A fitted model's guesses.

ML-r²SCAN with HSE06 band edges run on Cu6As4S9 [P1], Te on As's site, in the growth that favours it most (remark: further charges may be stable) finished: formation energy (EF = Eg/2) = 1.16 eV
ML-r²SCAN+rVV10 with HSE06 band edges run on HgZnSe2 [Pna2_1, No. 33], S on the Se site, defect formation energy minimized over growth conditions (remark: further charges may be stable) finished: formation energy (EF = Eg/2) = 0.12 eV
ML-r²SCAN with HSE06 band edges run on Sr4Hf3SnO12 [P-1, No. 2], La on the Sr site, defect formation energy minimized over growth conditions (remark: further charges may be stable) finished: formation energy (EF = Eg/2) = -0.33 eV
an ML model of the study of a defect (r²SCAN, against HSE06's band edges, with one trapped carrier's self-interaction removed) run on HfO2 [Pnma, No. 62], interstitial Na atom (remark: further charges may be stable) finished: ΔEf of the defect at midgap under optimal growth conditions for its formation = 4.77 eV
ML-r²SCAN+rVV10 with HSE06 band edges run on Cs2CdCl4 [I4/mmm, No. 139], vacancy on the Cl sublattice, defect formation energy minimized over growth conditions (remark: further charges may be stable) finished: formation energy (EF = Eg/2) = 0.00 eV
an ML model of the study of a defect (r²SCAN+rVV10, against HSE06's band edges, with one trapped carrier's self-interaction removed) run on Sm2Mo2BrO8F [P2_1/m, No. 11], interstitial H atom (remark: further charges may be stable) finished: ΔEf of the defect at midgap under optimal growth conditions for its formation = 0.78 eV
ML-r²SCAN with HSE06 band edges run on CdBe4Se4O [Imm2, No. 44], In on the Cd site, defect formation energy minimized over growth conditions (remark: further charges may be stable) finished: formation energy (EF = Eg/2) = 0.60 eV
ML-r²SCAN+rVV10 with HSE06 band edges run on HfNBr [R-3m], N vacancy, in the growth that favours it most (remark: further charges may be stable) finished: formation energy (EF = Eg/2) = -0.06 eV
ML-r²SCAN with HSE06 band edges run on Cu2HgSiTe2S2 [C2], N on S's site, in the growth that favours it most (remark: further charges may be stable) finished: formation energy (EF = Eg/2) = 2.83 eV
ML-r²SCAN with HSE06 band edges run on K2TlNpO5 [Immm, No. 71], O-on-K antisite defect, defect formation energy minimized over growth conditions (remark: further charges may be stable) finished: formation energy (EF = Eg/2) = 1.66 eV
ML-r²SCAN with HSE06 band edges run on InGa3As4 [P-43m], interstitial As, in the growth that favours it most (remark: further charges may be stable) finished: formation energy (EF = Eg/2) = 3.05 eV
ML-r²SCAN with HSE06 band edges run on Dy2ZnS4 [Pnma, No. 62], Cl on the S site, defect formation energy minimized over growth conditions (remark: further charges may be stable) finished: formation energy (EF = Eg/2) = -0.05 eV
ML-r²SCAN with HSE06 band edges run on Bi7Ta3O18 [P1, No. 1], W on the Ta site, defect formation energy minimized over growth conditions (remark: further charges may be stable) finished: formation energy (EF = Eg/2) = 0.27 eV
ML-r²SCAN+rVV10 with HSE06 band edges run on Mo3Te2Se4 [P-6m2, No. 187], vacancy on the Te sublattice, defect formation energy minimized over growth conditions (remark: further charges may be stable) finished: formation energy (EF = Eg/2) = 1.36 eV
ML-r²SCAN with HSE06 band edges run on Ga4Ta2O11 [P-1], Fe on Ta's site, in the growth that favours it most (remark: further charges may be stable) finished: formation energy (EF = Eg/2) = 1.47 eV
ML-r²SCAN with HSE06 band edges run on LiNbO3 [R3c, No. 161], Sr on the Li site, defect formation energy minimized over growth conditions (remark: further charges may be stable) finished: formation energy (EF = Eg/2) = -0.59 eV
ML-r²SCAN with HSE06 band edges run on Cd2OS [I-42d, No. 122], Cd-on-S antisite defect, defect formation energy minimized over growth conditions (remark: further charges may be stable) finished: formation energy (EF = Eg/2) = -0.39 eV
ML-r²SCAN with HSE06 band edges run on MgGa2SiAs4 [I-42m], Ga vacancy, in the growth that favours it most (remark: further charges may be stable) finished: formation energy (EF = Eg/2) = 2.54 eV
ML-r²SCAN+rVV10 with HSE06 band edges run on CdSbP [C2, No. 5], S on the P site, defect formation energy minimized over growth conditions (remark: further charges may be stable) finished: formation energy (EF = Eg/2) = 1.00 eV
ML-r²SCAN+rVV10 with HSE06 band edges run on AgInHfS4 [P-1, No. 2], vacancy on the In sublattice, defect formation energy minimized over growth conditions (remark: further charges may be stable) finished: formation energy (EF = Eg/2) = 1.63 eV
ML-r²SCAN+rVV10 with HSE06 band edges run on CsMgScSe2S [P-1, No. 2], vacancy on the Sc sublattice, defect formation energy minimized over growth conditions (remark: further charges may be stable) finished: formation energy (EF = Eg/2) = 1.73 eV
ML-r²SCAN with HSE06 band edges run on Mg2Ga3IrO8 [R-3m], Ir on Mg's site, in the growth that favours it most (remark: further charges may be stable) finished: formation energy (EF = Eg/2) = 1.85 eV
ML-r²SCAN with HSE06 band edges run on Zr2Pd2GaBi [I-42d], Zn on Ga's site, in the growth that favours it most (remark: further charges may be stable) finished: formation energy (EF = Eg/2) = 0.69 eV
an ML model of the study of a defect (r²SCAN, against HSE06's band edges) run on Cu2HgSnS4 [I-42m], interstitial H (remark: further charges may be stable) finished: ΔEf of the defect at midgap under optimal growth conditions for its formation = 1.14 eV